compound, symmetry, method, result
Ca₆Al₂Bi, "Immm, No. 71", ML-r²SCAN, imaginary part of the dielectric constant due to interband transitions at 0.75 eV 27.2
RbAg₃B₄Te₈, "Pmm2, No. 25", ML-r²SCAN, elastic anisotropy index Aᵁ 0.96